{"compound": "barium ruthenium tungsten oxide (Ba₄Ru₂WO₁₂)", "space_group": "R3m, No. 160", "method": "ML-DFT (r2SCAN)", "estimated VBM–CBM gap [eV]": 1.05}
{"compound": "molybdenum rhenium hydride (Mo₂Re₂H₃)", "space_group": "Pbam, No. 55", "system": "(111) facet", "method": "ML-DFT (r2SCAN)", "specific surface energy [J/m^2]": 2.49}
{"compound": "C₈H₇NO₄", "space_group": "I-4, No. 82", "method": "ML-r²SCAN+rVV10", "hole effective mass [m0]": 7.6}
{"compound": "TiCoPo", "space_group": "F-43m", "system": "neutral Ti vacancy, Ti-rich", "method": "ML-DFT (r2SCAN)", "formation energy [eV]": -0.57}
{"compound": "barium hafnium zirconium sulfide (Ba₉Hf₄Zr₂S₂₁)", "space_group": "C2, No. 5", "system": "(001) facet", "method": "ML-r²SCAN+rVV10", "specific surface energy [J/m^2]": 0.59}
{"compound": "magnesium cobalt telluride (Mg₄CoTe₅)", "space_group": "I-4, No. 82", "method": "ML-r²SCAN+rVV10, with HSE06's ε∞", "low-frequency dielectric constant": 7.5}
{"compound": "intermetallic Cu₅AgAu₆", "space_group": "Immm, No. 71", "method": "ML-DFT (r2SCAN)", "heat of formation [eV atom⁻¹]": -0.04}
{"compound": "non-crystalline 71SiO₂–16.8B₂O₃–12.3Li₂O (mol%)", "method": "ML-r²SCAN+rVV10", "remark": "a learned potential made the glass", "gravimetric density [g/cc]": 2.18}